Crystal & Space group & Theory & Remark & Result \\
\hline
monoclinic Ir4 Sr3 Zn7 & #12 & ML-r²SCAN & - & lowest Drude plasma frequency 2.27 eV \\
tetragonal Fe3 Ge4 Rh1 Zn2 & #115 & ML-r²SCAN & probably metallic, and in good metals electrons carry most of the heat & κ$_{min}$ 0.88 W m-1 K-1 \\
triclinic Hg2 Mn2 O6 S9 W3 & #2 & ML-r²SCAN+rVV10 & - & F$_{vib}$(200 K) 31.1 meV atom⁻¹ \\
Hf4Zr2Rh6Au3 & C2/m & ML-r²SCAN & - & reflectivity (633 nm) 49.9 % \\
SnTaV2O8 & Cmmm & ML-r²SCAN+U & - & N(E$_F$) 0.149 per eV per atom \\
hexagonal Ag1 B4 Mn1 & #191 & ML-r²SCAN & - & maximum magnetic moment on an individual atom 2.95 μ_B \\
rhombohedral Mn1 W7 & #166 & ML-r²SCAN & - & root-mean-square Fermi velocity 5.18 ×10⁵ m/s \\
cubic As3 Hf4 & #227 & ML-r²SCAN & - & F$_{vib}$(600 K) -181 meV atom⁻¹ \\